Approximate values from a learned model:

Calculations on Fr1 K2 Rb1 Te2 (P-3m1, no. 164) with ML-r²SCAN+rVV10 yield an electron effective mass of 0.264 m₀.
With ML-HSE06 with spin-orbit coupling where it matters, we obtain for Fe4 O9 Sc2 (P-3c1, no. 165) an electron effective mass of 8.5 m₀.
Calculations on Fe2 Ga4 O9 (C2/m, no. 12) with ML-HSE06 with spin-orbit coupling where it matters yield an electron effective mass of 14.1 m₀.
Calculations on C1 F7 Sn1 (P21/m, no. 11) with ML-r2SCAN yield an electron effective mass of 1.13 m₀.